| Compound | Symmetry | Case | Method | Remark | Result |
|---|---|---|---|---|---|
| RbIF$_{6}$ | R$\bar{3}$ | - | ML-r²SCAN with spin–orbit coupling | - | valence-band spin-splitting coefficient α 0.0000 eV Å |
| TiNb$_{2}$Pd | Ama2 | - | ML-r2SCAN | - | formation enthalpy with spin-orbit coupling -0.28 eV atom⁻¹ |
| Sc6BAsIr6Rh | Immm | - | ML-r2SCAN | - | RMS Fermi velocity 4.74 ×10⁵ m/s |
| HfSc4Ta4Ir7 | I4mm | - | ML-r2SCAN | - | formation enthalpy with spin-orbit coupling -0.79 eV atom⁻¹ |
| PtCu$_{5}$Ag$_{2}$ | Pbam | - | ML-r2SCAN | - | reflectivity (650 nm) 70.1 % |
| W$_{15}$MnB$_{16}$ | C2 | - | ML-r2SCAN | - | magnetization 0.048 T |
| K3AgSn3Te8 | P4/nbm | - | ML-r²SCAN+rVV10 | - | pressure derivative of the band gap -79 meV/GPa |
| Sr$_{4}$AgZn$_{3}$ | Pmm2 | - | ML-r2SCAN | - | reflectivity (650 nm) 70.5 % |
| Ra$_{2}$MgSnTe$_{4}$Se$_{13}$ | P$\bar{1}$ | - | ML-r²SCAN+rVV10 | - | energy of zero-point lattice vibrations 22.0 meV per atom |
| SnPa$_{2}$ZrO$_{5}$ | P2 | - | ML-r2SCAN | - | total density of states (TDOS) at E$_{F}$ 0.293 per eV per atom |
| Rb$_{2}$Ga$_{2}$As$_{2}$O | C2/m | - | ML-r²SCAN shifted to the HSE06 gap | - | n$_{∞}$ 2.57 |
| BaPdSe | Cmcm | (001)-oriented surface | ML-r²SCAN+rVV10 | - | estimated surface bandgap E$_{g}$ 0.32 eV |
| Cd3BeTe4 | P-43m | Al on Be's site | ML-r²SCAN+rVV10 with HSE06 band edges | further charges may be stable | E$_{CBM}$ - E(+/0) 0.01 eV |
| NiGeTeO6 | R-3m | - | ML-r²SCAN+rVV10 | - | Young's modulus E 222 GPa |
| SiNi12B4P4Au3 | P-6m2 | - | ML-r2SCAN | probably metallic, and in good metals electrons carry most of the heat | minimum phonon thermal conductivity 1.20 W m⁻¹ K⁻¹ |
| ErNi₂Si₂ | I4/mmm | - | ML-r2SCAN | - | B/G ratio 1.97 |